{"formula": "AlZnMoW", "sg": "Amm2", "xc": "ML-r²SCAN", "formation energy from the elements [eV atom⁻¹]": -0.04}
{"formula": "Ca2Au3", "sg": "Immm", "xc": "ML-r²SCAN", "formation energy from the elements [eV atom⁻¹]": -0.79}